Surrogate-model predictions

We ran surrogate HSE06 on the nearest-neighbour configuration of the F interstitial and one Sn atom in place of a host C atom in 4H-SiC and found that its binding energy (positive if they attract) (Sn_C(0) + F_i(+1) → Sn_C–F_i(+1)) is 1.16 eV. When the Fe_Al-Cu_i complex in sapphire (Al2O3) is calculated with ML-HSE06, the pair binding energy at total charge -2 is 1.18 eV. We ran surrogate HSE06 on a single S atom replacing O next to the O interstitial in HfZrO4 (Pc) (an ordered alloy) and found that its binding energy (positive if they attract) (S_O(0) + O_i(0) → S_O–O_i(0)) is 1.75 eV. When Cl at a site normally held by C with In occupying one C site as its nearest neighbour in diamond is calculated with ML-HSE06, the binding energy (positive if they attract) (Cl_C(0) + In_C(-1) → Cl_C–In_C(-1)) is 2.2 eV. We ran estimated HSE06 on interstitial Li next to interstitial Mn in zinc-blende GaAs and found that its binding energy (positive if they attract) (between neutral defects) is 0.22 eV. We ran surrogate HSE06 on Te substituting for O in the first coordination shell of one Sn atom in place of a host Hf atom in monoclinic HfO2 and found that its binding energy, neutral complex from neutral partners is 0.78 eV. When an extra O atom between lattice sites and interstitial O on neighbouring sites in diamond cubic Si (Fd-3m) is calculated with surrogate HSE06, the binding energy for O_i(0) + O_i(0) → O_i–O_i(0) is 0.64 eV. When C on Al's site next to Si on Al's site in wurtzite AlN is calculated with surrogate HSE06, the binding energy when E_F lies at mid-gap is -0.17 eV.